Machine-learning estimates, not calculations

{"compound": "4H-SiC", "space_group": "P6_3mc", "system": "Mg–F defect pair (Mg_Si–F_i)", "method": "ML-estimated HSE", "binding energy (positive if they attract) (between neutral defects) [eV]": 3.21}
{"compound": "m-HfO2", "system": "vacancy–Cu defect pair (v_O–Cu_i)", "method": "ML-estimated HSE", "remark": "shallow levels aren't counted", "transition level below conduction band (+1/0) [eV]": 0.81}
{"compound": "hexagonal BN", "system": "Al–Re defect pair (Al_B–Re_B)", "method": "estimated HSE", "binding energy (positive if they attract) (Al_B(0) + Re_B(-1) → Al_B–Re_B(-1)) [eV]": 0.92}
{"compound": "theta-Al2O3", "system": "Ge–Na defect pair (Ge_Al–Na_i)", "method": "ML-estimated HSE", "remark": "shallow levels aren't counted", "transition level below conduction band (+2/0) [eV]": 2.12}
{"compound": "monoclinic ZrO2", "space_group": "P21/c", "system": "Ga on Zr's site next to interstitial N", "method": "ML-predicted HSE", "binding energy (positive if they attract) (Ga_Zr(-1) + N_i(+1) → Ga_Zr–N_i(0)) [eV]": 1.08}
{"compound": "zinc-blende GaAs", "system": "Br incorporated on the As sublattice complexed with As on the Ga site", "method": "surrogate HSE", "remark": "shallow levels aren't counted", "transition level above valence band (+2/0) [eV]": 0.96}
{"compound": "rutile GeO2", "space_group": "P42/mnm", "system": "C on O's site next to interstitial Li", "method": "ML-HSE", "binding energy (positive if they attract) (C_O(+6) + Li_i(+1) → C_O–Li_i(+7)) [eV]": -1.51}
{"compound": "wurtzite GaN", "system": "As–Sc defect pair (As_Ga–Sc_Ga)", "method": "estimated HSE", "binding energy (positive if they attract) (As_Ga(0) + Sc_Ga(0) → As_Ga–Sc_Ga(0)) [eV]": 0.25}
{"compound": "TiO2", "space_group": "P4_2/mnm", "system": "interstitial Au diffusion, rutile, 2+ charge state", "method": "surrogate r²SCAN", "migration barrier [eV]": 0.69}
{"compound": "c-Si", "system": "N–Na defect pair (N_Si–Na_i)", "method": "ML-estimated HSE", "binding energy (positive if they attract) (N_Si(-1) + Na_i(+1) → N_Si–Na_i(0)) [eV]": 1.16}
{"compound": "molybdenite (MoS2)", "space_group": "P6_3/mmc", "system": "Ga–C defect pair (Ga_S–C_i)", "method": "surrogate HSE", "binding energy (positive if they attract) (between neutral defects) [eV]": 1.61}